# A fitted model's guesses for real and hypothetical materials

We ran ML-HSEsol on Ca₈ZrTi₇Te₈Se₄₈ (space group P312) and found that its predicted electronic band gap is 1.3 eV. We ran ML-DFT-HSE06 on Mg₂CdSe₃Br₁₈ (space group P3̄1m) and found that its predicted electronic band gap is 2.8 eV.